Neural-network predictions:

When amorphous Hf29Ta24Zr24Al23 oxide is calculated with ML-r²SCAN+rVV10 (remark: a learned potential made the glass), the mass density is 7.00 g/cm^3.

We ran ML-DFT-PBEsol on YCaGe₃ [#59] and found that its resistivity ρ at 300 K is 44.8 μΩ cm.

When V(110) bonded to ZnO(112̄0) is calculated with ML-r²SCAN+rVV10 with HSE06 band edges, the barrier height Φ_Bn is -0.31 eV.

When Pd₁₄VTi [#123] is calculated with ML-DFT-r2SCAN, the plasma frequency is 3.81 eV.